{"compound": "amorphous Bi0.43Si0.42Hf0.15Ox", "method": "ML-r²SCAN+rVV10", "remark": "a learned potential made the glass", "elastic modulus [GPa]": 64}
{"compound": "amorphous silicon-boron-nitrogen (54 at.% Si, 8 at.% B and 38 at.% N, 2.877 g/cc)", "method": "ML-r²SCAN+rVV10", "remark": "a learned potential made the glass", "elastic modulus [GPa]": 203}
{"compound": "amorphous Hf-W-Si-Sr-O-N (cation ratio Hf:W:Si:Sr = 37:36:15:12, N/(N+O) = 0.32)", "method": "ML-r²SCAN+rVV10", "remark": "a learned potential made the glass", "elastic modulus [GPa]": 98}
{"compound": "amorphous Al–N (83 at.% Al and 17 at.% N, 2.579 g/cc)", "method": "ML-r²SCAN+rVV10", "remark": "a learned potential made the glass", "elastic modulus [GPa]": 139}
{"compound": "amorphous Ga40Al39Sb21 oxide", "method": "ML-r²SCAN+rVV10", "remark": "a learned potential made the glass", "elastic modulus [GPa]": 129}
{"compound": "amorphous Ga–Se (3 at.% Ga and 97 at.% Se)", "method": "ML-r²SCAN+rVV10", "remark": "a learned potential made the glass", "elastic modulus [GPa]": 12.1}
{"compound": "amorphous Ga–As–Se (18 at.% Ga, 44 at.% As and 38 at.% Se)", "method": "ML-r²SCAN+rVV10", "remark": "a learned potential made the glass", "elastic modulus [GPa]": 27.8}
{"compound": "Fe–Co–B glass (59 at.% Fe, 14 at.% Co and 27 at.% B)", "method": "ML-r2SCAN meta-GGA", "remark": "a learned potential made the glass; the modulus is about 15% above a fully relaxed glass's", "elastic modulus [GPa]": 195}
{"compound": "Co–Ti–Si glass (51 at.% Co, 38 at.% Ti and 11 at.% Si)", "method": "ML-r2SCAN meta-GGA", "remark": "a learned potential made the glass; the modulus is about 15% above a fully relaxed glass's", "elastic modulus [GPa]": 150}
{"compound": "Fe–Zr–B glass (40 at.% Fe, 26 at.% Zr and 34 at.% B)", "method": "ML-r2SCAN meta-GGA", "remark": "a learned potential made the glass; the modulus is about 15% above a fully relaxed glass's", "elastic modulus [GPa]": 162}
{"compound": "amorphous Sb17Te67S16", "method": "ML-r²SCAN+rVV10", "remark": "a learned potential made the glass", "elastic modulus [GPa]": 19.8}
{"compound": "amorphous Zr0.63La0.37Ox", "method": "ML-r²SCAN+rVV10", "remark": "a learned potential made the glass", "elastic modulus [GPa]": 111}
{"compound": "amorphous silicon-carbon (34 at.% Si and 66 at.% C, 2.644 g/cc)", "method": "ML-r²SCAN+rVV10", "remark": "a learned potential made the glass", "elastic modulus [GPa]": 250}
{"compound": "amorphous Ge–As–Te–Se (23 at.% Ge, 10 at.% As, 13 at.% Te and 54 at.% Se)", "method": "ML-r²SCAN+rVV10", "remark": "a learned potential made the glass", "elastic modulus [GPa]": 15.9}
{"compound": "amorphous Zn0.46Ga0.38Hf0.16Ox", "method": "ML-r²SCAN+rVV10", "remark": "a learned potential made the glass", "elastic modulus [GPa]": 105}
{"compound": "amorphous Mg0.7Si0.19Ti0.11Ox", "method": "ML-r²SCAN+rVV10", "remark": "a learned potential made the glass", "elastic modulus [GPa]": 116}
{"compound": "amorphous Ni70Si15Li8B7", "method": "ML-r2SCAN meta-GGA", "remark": "a learned potential made the glass; the modulus is about 15% above a fully relaxed glass's", "elastic modulus [GPa]": 116}
{"compound": "amorphous Si93K7 oxide", "method": "ML-r²SCAN+rVV10", "remark": "a learned potential made the glass", "elastic modulus [GPa]": 61}
{"compound": "Fe–Ni–B glass (61 at.% Fe, 13 at.% Ni and 26 at.% B)", "method": "ML-r2SCAN meta-GGA", "remark": "a learned potential made the glass; the modulus is about 15% above a fully relaxed glass's", "elastic modulus [GPa]": 184}
{"compound": "amorphous W–Ga–Te–Se (21 at.% W, 18 at.% Ga, 28 at.% Te and 33 at.% Se)", "method": "ML-r²SCAN+rVV10", "remark": "a learned potential made the glass", "elastic modulus [GPa]": 36.4}
{"compound": "amorphous Ge–As–Te–Se (14 at.% Ge, 7 at.% As, 69 at.% Te and 10 at.% Se)", "method": "ML-r²SCAN+rVV10", "remark": "a learned potential made the glass", "elastic modulus [GPa]": 18.6}
{"compound": "amorphous Ti0.33Ta0.32Zr0.22Y0.13Ox", "method": "ML-r²SCAN+rVV10", "remark": "a learned potential made the glass", "elastic modulus [GPa]": 114}
{"compound": "amorphous Ge84B16 oxynitride with 10% N", "method": "ML-r²SCAN+rVV10", "remark": "a learned potential made the glass", "elastic modulus [GPa]": 49.4}
{"compound": "amorphous Si0.68P0.15Na0.11Ba0.06Ox", "method": "ML-r²SCAN+rVV10", "remark": "a learned potential made the glass", "elastic modulus [GPa]": 52.3}
{"compound": "amorphous Ta0.39Ga0.3Si0.27La0.04Ox", "method": "ML-r²SCAN+rVV10", "remark": "a learned potential made the glass", "elastic modulus [GPa]": 76}
{"compound": "amorphous As23Ge25Ti52", "method": "ML-r²SCAN+rVV10", "remark": "a learned potential made the glass", "elastic modulus [GPa]": 108}
{"compound": "Fe–Ta–B glass (83 at.% Fe, 5 at.% Ta and 12 at.% B)", "method": "ML-r2SCAN meta-GGA", "remark": "a learned potential made the glass; the modulus is about 15% above a fully relaxed glass's", "elastic modulus [GPa]": 158}
{"compound": "amorphous Nb–W–Se (65 at.% Nb, 10 at.% W and 25 at.% Se)", "method": "ML-r²SCAN+rVV10", "remark": "a learned potential made the glass", "elastic modulus [GPa]": 117}
{"compound": "amorphous Si0.59Na0.21Ba0.2Ox", "method": "ML-r²SCAN+rVV10", "remark": "a learned potential made the glass", "elastic modulus [GPa]": 52.3}
{"compound": "amorphous La0.43Hf0.31Ta0.26Ox", "method": "ML-r²SCAN+rVV10", "remark": "a learned potential made the glass", "elastic modulus [GPa]": 99}
{"compound": "Fe–B–P glass (76 at.% Fe, 15 at.% B and 9 at.% P)", "method": "ML-r2SCAN meta-GGA", "remark": "a learned potential made the glass; the modulus is about 15% above a fully relaxed glass's", "elastic modulus [GPa]": 164}
{"compound": "amorphous Sb–Te–S (32 at.% Sb, 44 at.% Te and 24 at.% S)", "method": "ML-r²SCAN+rVV10", "remark": "a learned potential made the glass", "elastic modulus [GPa]": 20.1}